Approximate values: calculated results with some random noise added.

Entry for a complex of an Y-on-Ti substitution and a N-on-O substitution (Y_Ti–N_O) in anatase titanium(IV) oxide: approximate HSE06 (+/2-) defect level above the top of the valence band = 2.16 eV.
Going by approximate r2SCAN, the (+/0) defect level above the top of the valence band for a complex of S on a lattice site and N on a lattice site (S_Si–N_Si) in c-elemental silicon should be about 0.90 eV.
Next is a complex of a vacant O site and a Sc-on-Hf substitution (Va_O–Sc_Hf) in ordered Hf₀.₅Zr₀.₅O₂ (Pc, monoclinic, atomically ordered alloy), where approximate HSE06 puts the (-/2-) defect level above the top of the valence band at 5.66 eV.
What does approximate r2SCAN give for the (4+/2+) defect level above the top of the valence band of a complex of a C-on-O substitution and a C-on-O substitution (C_O–C_O) in monoclinic hafnium(IV) oxide (P2₁/c, monoclinic) (remark: C_O–C_O(+4) has rearranged away from the named sites; a level of C_O–C_O may be missing)? about 1.0 eV.
We consider La on Hf's site next to La on Hf's site in HfZrO4 (Pc, an ordered alloy) (remark: the host may rearrange around La_Hf–La_Hf(+2); the host may rearrange around La_Hf–La_Hf(0); La_Hf–La_Hf can rearrange into a lower defect), for which the approximate HSE06 (2+/0) defect level above the top of the valence band is about 0.25 eV.
Entry for a complex of the O interstitial and a Sc-on-Si substitution (Oᵢ–Sc_Si) in 4H-carborundum (P6₃mc, hexagonal) (remark: at or just beyond a band edge in HSE06): approximate HSE06 (2+/+) defect level above the top of the valence band = -0.12 eV.
At the approximate HSE06 level, the (+/0) defect level above the top of the valence band for Mg on Si's site next to interstitial Cu in α-quartz SiO2 (P3221) (remark: Mg_Si–Cu_i(+1) can rearrange into a lower defect; Mg_Si–Cu_i(0) can rearrange into a lower defect; Mg_Si–Cu_i can rearrange into a lower defect) is about 1.26 eV.
Evaluating the (0/-) defect level above the top of the valence band for C on Si's site next to interstitial N in 4H-SiC (P63mc) (remark: C_Si–N_i(0) can rearrange into a lower defect; C_Si–N_i(-1) can rearrange into a lower defect; C_Si–N_i can rearrange into a lower defect) with approximate r2SCAN gives 1.69 eV.
